Machine-learning estimates, not calculations

Calculations on hexagonal Mo2GaC(10-10) deposited on rhombohedral RbHoSe2(10-14) with ML-r2SCAN+rVV10 (remark: this method failed a lab check: work of separation) yield a work of separation of 0.7 J/m².

Calculations on rhombohedral MoS2(0001) deposited on monoclinic Ta2O5(100) with ML-r2SCAN+rVV10 yield a work of separation of 0.4 J/m².

With ML-r2SCAN+rVV10, we obtain for P-6m2 WC(10-10) on P21/c NdSe2(100) (remark: this method failed a lab check: work of separation) a work of separation of 1.5 J/m².

Calculations on I4/m Hf5Te4(100) on Fm-3m Ag(111) with ML-r2SCAN+rVV10 yield a work of separation of 0.9 J/m².

Calculations on cubic YZn(110) deposited on tetragonal Hf2Si(211) with ML-r2SCAN+rVV10 yield a work of separation of 2.8 J/m².

With ML-r2SCAN+rVV10, we obtain for the interface between Mo(110) and Ti-terminated CaTiO3(010) (orthorhombic perovskite structure) (remark: this method failed a lab check: a work of adhesion's change between two substrates) a work of separation of 2 J/m².

Calculations on Ag(111) on NbO(110) (niobium monoxide structure) with ML-r2SCAN+rVV10 (remark: this method has passed no lab check, and failed one on pairs that react) yield a work of separation of 2.1 J/m².

Calculations on I4/mcm Ir3Si(101) on P63/mmc Lu(0001) with ML-r2SCAN+rVV10 yield a work of separation of 5 J/m².

With ML-r2SCAN+rVV10, we obtain for I41md TaAs(103) on P-3m1 Ta2C(0001) a work of separation of 3.8 J/m².

With ML-r2SCAN+rVV10, we obtain for cubic Pt(100) deposited on cubic Sr3SnO(100) a work of separation of 3 J/m².

Calculations on R-3m PtCoO2(0001) on Fm-3m Pd(110) with ML-r2SCAN+rVV10 yield a work of separation of 4.4 J/m².

Calculations on monoclinic Hf2Te(100) deposited on hexagonal Re(10-11) with ML-r2SCAN+rVV10 yield a work of separation of 3.3 J/m².

Calculations on hexagonal Er(0001) deposited on cubic ZnRh2O4(110) with ML-r2SCAN+rVV10 (remark: this method failed a lab check: work of separation) yield a work of separation of 5.8 J/m².

Calculations on tetragonal Ti5Se4(100) deposited on hexagonal LaZn5(0001) with ML-r2SCAN+rVV10 yield a work of separation of 1.3 J/m².

With ML-r2SCAN+rVV10, we obtain for tetragonal TaTe4(100) deposited on cubic Fe(110) a work of separation of 1.6 J/m².

With ML-r2SCAN+rVV10, we obtain for hexagonal LaGa2(10-12) deposited on cubic TiW(100) [bcc (100)] a work of separation of 3.3 J/m².

Calculations on orthorhombic Cu2SnTe3(010) deposited on hexagonal Nb3Se4(10-10) with ML-r2SCAN+rVV10 yield a work of separation of 0.9 J/m².

Calculations on trigonal SiO2(01-11) deposited on cubic Ca3PN(110) with ML-r2SCAN+rVV10 yield a work of separation of 1.5 J/m².

With ML-r2SCAN+rVV10, we obtain for tetragonal IrO2(101) deposited on cubic BaNbO3(110) a work of separation of 2.4 J/m².

Calculations on hexagonal Sr(0001) deposited on TiSi2(111) [Fddd] with ML-r2SCAN+rVV10 yield a work of separation of 1.9 J/m².

With ML-r2SCAN+rVV10, we obtain for cubic TbAs(100) deposited on cubic Fe3Al(100) a work of separation of 3.1 J/m².

Calculations on cubic YB12(110) deposited on cubic YH2(110) with ML-r2SCAN+rVV10 yield a work of separation of 3.1 J/m².

Calculations on hexagonal Hf(0001) deposited on orthorhombic CrB4(101) with ML-r2SCAN+rVV10 yield a work of separation of 5.2 J/m².

With ML-r2SCAN+rVV10, we obtain for cubic LaSn3(110) deposited on hexagonal Ta2GaC(0001) a work of separation of 2.8 J/m².

With ML-r2SCAN+rVV10, we obtain for orthorhombic BaCO3(100) deposited on hexagonal LiO(0001) a work of separation of 0.6 J/m².

With ML-r2SCAN+rVV10, we obtain for cubic V3Sn(100) deposited on HfO2(100) [Pca21] (remark: this method failed a lab check: work of separation) a work of separation of 2.4 J/m².

Calculations on cubic NdHg(111) deposited on orthorhombic GdAlO3(110) with ML-r2SCAN+rVV10 (remark: this method failed a lab check: work of separation) yield a work of separation of 1.9 J/m².

Calculations on orthorhombic CaTi2O4(010) deposited on hexagonal SrPd5(11-21) with ML-r2SCAN+rVV10 yield a work of separation of 2.3 J/m².

With ML-r2SCAN+rVV10, we obtain for orthorhombic ScSi(010) deposited on cubic HoRh(111) a work of separation of 3 J/m².

With ML-r2SCAN+rVV10, we obtain for R-3 YI3(0001) on R-3 BiI3(0001) a work of separation of 0.2 J/m².

With ML-r2SCAN+rVV10, we obtain for Cmcm Hf3AlN(001) on I4/mmm Pt2Si(112) a work of separation of 3.7 J/m².

Calculations on Cmcm Nb2B3(010) on Pnnm Ti2Se(100) with ML-r2SCAN+rVV10 yield a work of separation of 3.3 J/m².